All results below come from a machine-learned surrogate that estimates what the named method would give; none is a calculation or measurement. Some random noise has been added.

For substitutional Be at the junction of Pb (fcc) and Ge(001) (remark: an idealized interface), we find the ML-r2SCAN segregation energy to be -0.70 eV.
For the Zn-on-Ge substitution at the boundary between Ge(001) and a film of TaMoN (remark: an idealized interface), the ML-r2SCAN interfacial segregation energy (energy at the preferred interface site, taking the semiconductor interior as zero) is -0.9 eV.
For the Li interstitial at the interface of YGa2 (relaxed from COD 1523117) on Si(001) (remark: an idealized interface), the bulk-to-interface segregation energy expected from ML-r2SCAN is -0.48 eV.
In the case of an extra Hf atom between lattice sites at the SiGe(110) face beneath a layer of RhSi (remark: an idealized interface), the segregation energy (energy change on moving the dopant from inside the semiconductor to its most stable interface site) from ML-r2SCAN is -3.5 eV.
Q: What is the ML-r2SCAN segregation energy (dopant energy at the best interface site minus that inside the semiconductor) for an interface between Cr and Si(111) containing a single S atom replacing Si (remark: an idealized interface)? A: -2.90 eV.
